| Formula | Theory | Remark | Result |
|---|---|---|---|
| interface of In₀.₇₅Al₀.₁₈₇₅Ga₀.₀₆₂₅As with InₓGa₁₋ₓSb (x = 0.4375) (substrate: In₀.₈₇₅Al₀.₁₂₅As(001)) | ML-HSE06 with spin–orbit coupling | this method failed a lab check | conduction band discontinuity ΔE_c (positive if higher in In₀.₄₃₇₅Ga₀.₅₆₂₅Sb) 0.60 eV |
| interface of InₓGa₁₋ₓP (x = 0.25) with MgS₁₋ₓSeₓ (x = 0.1875) (substrate: GaAs(001)) | ML-HSE06 with spin–orbit coupling | this method failed a lab check | conduction band discontinuity ΔE_c (positive if higher in MgS₀.₈₁₂₅Se₀.₁₈₇₅) 0.26 eV |
| In0.8125Ga0.1875As/In0.1875Al0.8125As on InP(001) | ML-HSE06 with spin–orbit coupling | this method failed a lab check | conduction band discontinuity ΔE_c (positive if higher in In₀.₁₈₇₅Al₀.₈₁₂₅As) 0.91 eV |
| interface of MgS₁₋ₓTeₓ (x = 0.125) with Al₀.₅Ga₀.₅As₀.₅₆₂₅P₀.₂₅Sb₀.₁₈₇₅ (substrate: GaAs(001)) | ML-HSE06 with spin–orbit coupling | this method failed a lab check | conduction band discontinuity ΔE_c (positive if higher in Al₀.₅Ga₀.₅As₀.₅₆₂₅P₀.₂₅Sb₀.₁₈₇₅) -0.07 eV |
| interface of InₓGa₁₋ₓAs (x = 0.1875) with In₀.₆₈₇₅Al₀.₁₂₅Ga₀.₁₈₇₅As₀.₁₈₇₅P₀.₈₁₂₅ (substrate: InAs(001)) | ML-HSE06 with spin–orbit coupling | this method failed a lab check | conduction band discontinuity ΔE_c (positive if higher in In₀.₆₈₇₅Al₀.₁₂₅Ga₀.₁₈₇₅As₀.₁₈₇₅P₀.₈₁₂₅) 0.42 eV |
| interface of AlₓGa₁₋ₓN (x = 0.25) with In₀.₁₈₇₅Al₀.₅Ga₀.₃₁₂₅N (substrate: GaN(0001)) | ML-HSE06 with spin–orbit coupling | this method failed a lab check | conduction band discontinuity ΔE_c (positive if higher in In₀.₁₈₇₅Al₀.₅Ga₀.₃₁₂₅N) -0.28 eV |
| AlAs0.5Sb0.5/In0.875Al0.125P on InP(001) | ML-HSE06 with spin–orbit coupling | this method failed a lab check | conduction band discontinuity ΔE_c (positive if higher in In₀.₈₇₅Al₀.₁₂₅P) -0.44 eV |
| interface of In₀.₁₈₇₅Al₀.₇₅Ga₀.₀₆₂₅N with AlₓGa₁₋ₓN (x = 0.5625) (substrate: GaN(0001)) | ML-HSE06 with spin–orbit coupling | this method failed a lab check | conduction band discontinuity ΔE_c (positive if higher in Al₀.₅₆₂₅Ga₀.₄₃₇₅N) 0.39 eV |
| interface of Si₀.₂₁₈₇₅Ge₀.₇₁₈₇₅Sn₀.₀₆₂₅ with GaAs (substrate: GaAs(001)) | ML-HSE06 with spin–orbit coupling | this method failed a lab check | conduction band discontinuity ΔE_c (positive if higher in GaAs) -0.04 eV |
| interface of In₀.₃₇₅Al₀.₂₅Ga₀.₃₇₅As with GaAs₁₋ₓSbₓ (x = 0.1875) (substrate: GaAs(001)) | ML-HSE06 with spin–orbit coupling | this method failed a lab check | conduction band discontinuity ΔE_c (positive if higher in GaAs₀.₈₁₂₅Sb₀.₁₈₇₅) 0.07 eV |
| In0.9375Al0.0625As/In0.0625Al0.9375As on GaSb(001) | ML-HSE06 with spin–orbit coupling | this method failed a lab check | conduction band discontinuity ΔE_c (positive if higher in In₀.₀₆₂₅Al₀.₉₃₇₅As) 0.77 eV |
| Zn0.625Mg0.375S/Si0.125Ge0.875 on HgTe(001) | ML-HSE06 with spin–orbit coupling | this method failed a lab check | conduction band discontinuity ΔE_c (positive if higher in Si₀.₁₂₅Ge₀.₈₇₅) -0.57 eV |
| interface of InAs₁₋ₓPₓ (x = 0.9375) with Al₀.₉₃₇₅Ga₀.₀₆₂₅As₀.₆₂₅Sb₀.₃₇₅ (substrate: InP(110)) | ML-HSE06 with spin–orbit coupling | this method failed a lab check | conduction band discontinuity ΔE_c (positive if higher in Al₀.₉₃₇₅Ga₀.₀₆₂₅As₀.₆₂₅Sb₀.₃₇₅) 0.63 eV |
| interface of InₓAl₁₋ₓAs (x = 0.4375) with InₓAl₁₋ₓAs (x = 0.9375) (substrate: GaSb(001)) | ML-HSE06 with spin–orbit coupling | this method failed a lab check | conduction band discontinuity ΔE_c (positive if higher in In₀.₉₃₇₅Al₀.₀₆₂₅As) -0.61 eV |
| interface of Ge with Si₁₋ₓGeₓ (x = 0.6875) (substrate: Si₀.₇₈₁₂₅Ge₀.₂₁₈₇₅(001)) | ML-HSE06 with spin–orbit coupling | this method failed a lab check | conduction band discontinuity ΔE_c (positive if higher in Si₀.₃₁₂₅Ge₀.₆₈₇₅) -0.14 eV |
| interface of AlₓGa₁₋ₓSb (x = 0.9375) with In₀.₀₆₂₅Ga₀.₉₃₇₅As₀.₅Sb₀.₅ (substrate: InAs(110)) | ML-HSE06 with spin–orbit coupling | this method failed a lab check | conduction band discontinuity ΔE_c (positive if higher in In₀.₀₆₂₅Ga₀.₉₃₇₅As₀.₅Sb₀.₅) -0.95 eV |